Predictions of a model fitted to DFT for materials that may not exist (not first-principles results).

compound & space group & theory & valence spin splitting [meV] \\
\hline
K₂OsInH₆ & P-3m1, No. 164 & ML-r2SCAN with spin–orbit coupling & 0.00 \\